{"compound": "La2Mg3Zn3Ge3", "space_group": "P-62m", "method": "ML-r2SCAN", "highest plasma frequency [eV]": 1.28}